{"formula": "intermetallic Be6Cu8Bi2Pt5", "sg": "No. 10", "xc": "ML-DFT (r2SCAN)", "bandwidth of hyperbolic dispersion [eV]": 0.000}
{"formula": "lanthanum palladium chloride (La3Pd2Cl3)", "sg": "No. 63", "xc": "ML-DFT (r2SCAN)", "bandwidth of hyperbolic dispersion [eV]": 0.152}
{"formula": "lanthanum ruthenium phosphide (La3Ru8P8)", "sg": "No. 123", "xc": "ML-DFT (r2SCAN)", "bandwidth of hyperbolic dispersion [eV]": 0.000}
{"formula": "Bi2RhSn6Tl2Tm2", "sg": "No. 189", "xc": "ML-DFT (r2SCAN)", "bandwidth of hyperbolic dispersion [eV]": 0.000}